Estimates from a network trained on simulations for materials that may not exist

cubic Hf3Pd3Sb4 [I-43d, No. 220] was studied in ML-DFT (r2SCAN), where its static dielectric constant equals 46.9.
monoclinic AlO4N2H4Br3 [C2/c, No. 15] was studied in ML-r²SCAN and r²SCAN+rVV10, where its static dielectric constant equals 5.68.